Properties predicted by machine learning for real and hypothetical materials.

- FP3Sr5 (P6_3/mcm), (0001) surface, from the bulk band edges: ML-r2SCAN IP 1.98 eV
- Ba3MnNpS6 (R-3c), (11-23) surface, from the bulk band edges: ML-r²SCAN+rVV10 IP 4.07 eV